Estimates, from a fitted model

# ML-estimated band gap [electronvolts]; ML-estimated melting point T_m [K]
BeN₂, 4.3, 1230
PbBr₀.₀₂I₁.₉₈, 2.5, 681
GdAu₃Se₀.₀₂S₂.₉₈, 1.9, 1233
Ge₀.₉₁Sn₀.₀₉ (space group Fd-3m, No. 227), 0.48, 903
CdGeS₃, 2.8, 1045
K₂SBr₆, 2.1, 768
Mg₂AgIn₀.₉Al₀.₁S₄, 2.9, 1386
VCu₂BiO₆, 1.9, 1232